Surrogate-model predictions

| crystal | symmetry | system | method | result |
|---|---|---|---|---|
| monoclinic hafnium dioxide | - | Te-Li pair (Te$_{\mathrm{O}}$–Li$_{\mathrm{i}}$) | ML-predicted HSE | pair binding energy for Te$_{\mathrm{O}}^{×}$ + Li$_{\mathrm{i}}$′ ⇌ (Te$_{\mathrm{O}}$-Li$_{\mathrm{i}}$)′ (positive means attraction) 0.8 eV |
| InGaZnO4 | P2/m | Hf on Zn's site next to Y on Zn's site, an ordered alloy | ML-estimated HSE | pair binding energy for Hf$_{\mathrm{Zn}}^{••}$ + Y$_{\mathrm{Zn}}^{•}$ ⇌ (Hf$_{\mathrm{Zn}}$-Y$_{\mathrm{Zn}}$)$^{•••}$ (positive means attraction) -0.43 eV |
| rhombohedral LaAlO3 | R-3c | C on Al's site next to Sb on Al's site | ML-predicted HSE | pair binding energy for C$_{\mathrm{Al}}^{•}$ + Sb$_{\mathrm{Al}}^{••}$ ⇌ (C$_{\mathrm{Al}}$-Sb$_{\mathrm{Al}}$)$^{•••}$ (positive means attraction) 0.2 eV |
| monoclinic ordered Hf$_{0.5}$Zr$_{0.5}$O$_2$ | #7 | Li-W pair (Li$_{\mathrm{Hf}}$–W$_{\mathrm{Hf}}$), an ordered alloy | ML-estimated HSE | pair binding energy for neutral defects (positive means attraction) 4.63 eV |